a Pd (100)/KPrS2 (10-14) junction was studied in ML-r2SCAN+rVV10 (remark: this method failed a lab check), where its work of separation W_sep equals 1.68 J m⁻².
Within ML-r2SCAN+rVV10, BL InSiS3 (remark: this method failed a lab check) is found to have an ideal work of separation of 0.242 J m⁻².
The point defect Mg_{Ho} in Ho1 O4 Ta1 (space group C2/m, no. 12) (in the growth that favours it most) was studied in ML-r2SCAN with HSE06 band edges (remark: further charges may be stable), where its formation energy ΔEf with the Fermi level at the center of the bandgap equals 0.72 eV.
Within ML-HSE06+SOC, the ZnxCd1−xSe (x = 0.5625)–ZnxCd1−xS (x = 0.3125) heterointerface (substrate: Zn0.5625Mg0.4375S(001)) (remark: this method failed a lab check) is found to have a conduction band offset of Zn0.3125Cd0.6875S with respect to Zn0.5625Cd0.4375Se of -0.16 eV.
K1 Np4 O12 (space group Fmmm, no. 69) was studied in ML-HSE06, where its estimated band-gap energy equals 1.82 eV.
Mg6 Se8 Si1 (space group R-3, no. 148) was studied in ML-r2SCAN+rVV10, where its shear modulus G equals 29.9 GPa.
Within ML-r²SCAN, Ga3 Sc4 Sn1 (space group Imm2, no. 44) is found to have an estimated band-gap energy of 0.00 eV.
Pmmn Cu3Al(100) on P212121 GeF2(101) was studied in ML-r2SCAN+rVV10 with HSE06 band edges (remark: this method failed a lab check), where its Schottky barrier to the conduction band equals 2.35 eV.
Within ML-r²SCAN, Ba1 In2 Y1 (space group Fm-3m, no. 225) is found to have a shear modulus G of 18.3 GPa.
The Sr_P–P_Sr double antisite in O7 P2 Pd1 Sr1 (space group Imma, no. 74) (charge: 0) was studied in ML-r2SCAN+U, where its swap energy ΔE_swap for two nearby atoms equals 6.09 eV.
Within ML-r2SCAN+U, Ag1 Cu2 Hf1 O11 Ta3 (space group P1, no. 1) (remark: without LO-TO splitting) is found to have a highest phonon wavenumber at q = 0 (without LO–TO splitting) of 903 cm⁻¹.
Within ML-r2SCAN+rVV10, a-B–C–N–H (57 at.% B, 14 at.% C, 21 at.% N and 8 at.% H, 2.726 g/cc) (remark: a learned potential made the glass) is found to have an elastic modulus (E) of 426 GPa.
Al2 Ga1 Sr6 (space group Immm, no. 71) was studied in ML-r²SCAN, where its bulk modulus equals 21.3 GPa.
Within an ML model of a learned potential, a-Si0.87Al0.13O1.935 is found to have a density of 2.22 g/cc.
Within ML-r²SCAN, Bi1 H2 In1 S4 (space group P63, no. 173) is found to have a hole effective mass of 1.42 mₑ.
crystalline HfNbN2 on amorphous SiO2 was studied in ML-r²SCAN (remark: a learned potential made the glass; this method failed a lab check), where its eWF equals 4.70 eV.
Al2GeO5 (space group Pmmn) was studied in ML-r²SCAN, where its ε_elec from r2SCAN equals 3.01.
Within ML-r2SCAN+rVV10, a-Sn0.7In0.18W0.12O2.03 (remark: a learned potential made the glass) is found to have a formation energy per atom of -1.81 eV/atom.
Within ML-r2SCAN+rVV10 with HSE06 band edges, 1L MoSe2/1T-TaSe2 (remark: this method failed a lab check) is found to have a Schottky barrier to the conduction band of 1.13 eV.
Within ML-r2SCAN+rVV10 with HSE06 band edges, cubic La (111)/MoO3 (100) (remark: this method failed a lab check) is found to have a Schottky barrier to the conduction band of 0.16 eV.
Within an ML model of a dielectric-dependent hybrid+SOC, the KTaO3–SrZrxTi1−xO3 (x = 0.5) heterointerface (substrate: BaTiO3(001)) (remark: this method failed a lab check) is found to have a conduction band offset of SrZr0.5Ti0.5O3 with respect to KTaO3 of 0.80 eV.
Within ML-r²SCAN, Ge1 O5 Y2 (space group Pnma, no. 62) is found to have an electronic part of the relative permittivity (εel) of 3.81.
Within ML-r2SCAN+rVV10, Rb5Cd5Bi3As2Cl30 (space group P312) is found to have an estimated band-gap energy of 3.48 eV.
a-Co28Cu24Ni10Zr38 was studied in ML-r²SCAN (remark: a learned potential made the glass), where its formation energy per atom equals -0.10 eV/atom.
Within ML-r2SCAN+rVV10, the (111) surface of TlLaSe2 (space group Fd-3m) (from the bulk band edges) is found to have an ionisation energy of 4.23 eV.
Within ML-r2SCAN+U, Ba4 Bi1 O15 Sc1 Ti4 (space group Cmmm, no. 65) is found to have a hole effective mass of 1.99 mₑ.
B2 Mg1 Nb2 Ru5 (space group P4/mbm, no. 127) was studied in ML-r²SCAN, where its plasma energy ħω_p equals 3.53 eV.
Within ML-r²SCAN, a-Al0.44La0.3Hf0.26O1.63 (remark: a learned potential made the glass) is found to have a static dielectric constant of 16.4.
Within ML-r2SCAN+rVV10, the Hf-ended HfB2 (0001)–Mg (0001) interface (remark: this method failed a lab check) is found to have a work of separation W_sep of 2.65 J m⁻².
Within ML-r2SCAN+U, F6 Fe1 Li1 Mn1 (space group P321, no. 150) (remark: without LO-TO splitting) is found to have a highest phonon wavenumber at q = 0 (without LO–TO splitting) of 560 cm⁻¹.
Within ML-r2SCAN on a learned potential's paths, oxygen vacancy (V_{O}) diffusion in O16 Ru7 Ti1 (space group Immm, no. 71) (path: the easiest) is found to have an E_mig of 1.40 eV.
a film of crystalline MoWC2 on HfO2, interfacial oxygen 4.5 nm⁻² was studied in ML-r²SCAN (remark: a learned potential made the glass; this method failed a lab check), where its eWF equals 4.55 eV.